Output of a DFT surrogate

Compound	Functional	Remark	Work of separation [J/m²]
Fm-3m SrSe(100) on P63/mmc Ru(0001)	ML-r2SCAN+rVV10	this method failed a lab check	1.43
I4/mmm La2O2Te(103) on Pm-3m NbO(100)	ML-r2SCAN+rVV10	this method failed a lab check	1.93
CaO₂H₂(0001) on monoclinic HfO₂(111̄)	ML-r2SCAN+rVV10	this method failed a lab check	0.79
ZrGe₂(001) on c-BN(110)	ML-r2SCAN+rVV10	this method failed a lab check	0.91
TbAs(100) on HoRh(110)	ML-r2SCAN+rVV10	this method failed a lab check	1.86
Pd₂B(101) on FeB(210)	ML-r2SCAN+rVV10	this method failed a lab check	3.24
V₃Sb(110) on ScAuSn(110)	ML-r2SCAN+rVV10	this method failed a lab check	3.77
Sm₂O₂S(0001) on BP(100), fit 4	ML-r2SCAN+rVV10	this method failed a lab check	1.51
Pt(110) on ZrCoBi(110)	ML-r2SCAN+rVV10	this method failed a lab check	4.24
TaB₂(101̄1) on hexagonal La(0001)	ML-r2SCAN+rVV10	this method failed a lab check	2.82
TiIr₃(111) on CuGaSe₂(101)	ML-r2SCAN+rVV10	this method failed a lab check	2.13
Ba₂ZnN₂(001) on CuGaS₂(110)	ML-r2SCAN+rVV10	this method failed a lab check	0.78